# Approximate values from a learned model

With ML-r²SCAN, we obtain for the (110) face of Mn-Ca compound MnCa3 in P4/nmm a specific surface energy of 0.55 J m-2. With ML-r²SCAN+rVV10, we obtain for Pt(111) (Fm-3m) on a PtIn2(111) (Fm-3m) substrate (remark: this method failed a lab check) an ideal work of separation of 2.75 J m-2. With ML-HSE06 + SOC, we obtain for InAs0.375P0.0625Sb0.5625/In0.125Al0.875As0.4375Sb0.5625 on In0.375Ga0.625Sb(001) (remark: this method failed a lab check) a valence-band edge of InAs0.375P0.0625Sb0.5625 above that of In0.125Al0.875As0.4375Sb0.5625 of 0.22 eV. With ML-r²SCAN with HSE06's shift, we obtain for amorphous tin boron oxynitride (B/(Sn+B) = 0.34, N/(N+O) = 0.51) (remark: a learned potential made the glass; this method failed a lab check) an estimated optical gap E_opt from Tauc extrapolation of 2.20 eV.